Rough figures, taken from calculations and perturbed at random

Calculations on a H_{i}-Ca_{Al} pair in sapphire (aluminum(III) oxide) with approximate HSE06 yield a binding energy ((Ca_{Al}–H_{i})^+ formed from Ca_{Al}^0 + H_{i}^+, isolated defects minus complex) of 0.65 eV.